ML-r2SCAN gives the (11-20) surface of MoReN [P63mc] a WF of 4.62 eV.
ML-r2SCAN gives Ho₃Zn₂₁Cu₃Sn₂Pd₆ [No. 51] a rigidity modulus of 45.1 GPa.
ML-RPBE predicts that the (112) face of Ti₂BeAl₁₂Ni₄ [No. 139] has an E_ads(H) from RPBE of -0.50 eV.
ML-r²SCAN+rVV10 with HSE06 band edges predicts that Gd₂BiO₂(001)/Bi₂Te₃(0001) (remark: this method failed a lab check; 4f levels left out) has an n-SBH of -0.84 eV.